Machine-learning estimates for real and hypothetical materials.

ML-DFT-r2SCAN predicts that Ta2Ag2Pd2O9 (tantalum silver palladium oxide) (#15) (at 300 K) has an isotopically pure lattice thermal conductivity of 2.43 W/(m K). ML-DFT-r2SCAN gives BeLi2Se4Si (#31) (at 300 K) an isotopically pure lattice thermal conductivity of 10.1 W/(m K).